Surrogate-model predictions

When the Nb–Lu complex (Nb_Hf–Lu_Hf) in polar orthorhombic HfO2 (Pca21) is calculated with ML-estimated DFT-HSE06 (remark: shallow levels aren't counted), the (4-/5-) charge transition level above the VBM is 5.96 eV.
When the vacancy–P complex (v_O–P_Zr) in monoclinic ZrO2 (P21/c) is calculated with ML-predicted DFT-HSE06 (remark: shallow levels aren't counted), the (1-/2-) charge transition level above the VBM is 4.62 eV.